Approximate values: calculated results with some random noise added.

The approximate PBE0 binding energy of the complex (F_O^• + Si_La^• -> (F_O–Si_La)^••, isolated defects minus complex) for F on O's site next to Si on La's site in hexagonal La2O3 (P-3m1) is about 0.15 eV.
In the approximate HSE06 description of P on Ge's site next to interstitial O in zinc-blende SiGe (F-43m, an ordered alloy), the binding energy of the complex (Fermi energy at mid-gap, isolated defects minus complex) is 0.1 eV.
Estimated binding energy of the complex (Fermi energy at the conduction band edge, isolated defects minus complex) for a Mg–N defect pair (Mg_Al–N_O) in rhombohedral perovskite LAO (approximate HSE06): -0.7 eV.
The entry for a C–vacancy defect pair (C_B–V_N) in h-boron nitride (remark: C_B–v_N can rearrange into a lower defect) records the approximate r2SCAN binding energy of the complex (C_B′ + V_N′ -> (C_B–V_N)′′, isolated defects minus complex) as about 4.6 eV.
Result for B on C's site next to Ga on Si's site in 4H-SiC (P63mc), approximate r2SCAN level, binding energy of the complex (B_C^× + Ga_Si^× -> (B_C–Ga_Si)^×, isolated defects minus complex): 1.29 eV.
As for an O–Sc defect pair (O_N–Sc_Al) in aluminum nitride (AlN), the binding energy of the complex (O_N^• + Sc_Al^× -> (O_N–Sc_Al)^•, isolated defects minus complex) with approximate PBE0 comes out at about 0.0 eV.
